# Properties predicted by machine learning for materials that may not exist (not calculations)

Ca2NaCd3As4 (P-3m1) | ML-r²SCAN | formation energy -0.8 eV per atom
LuNi (Pm-3m) | ML-r²SCAN | formation energy -0.4 eV per atom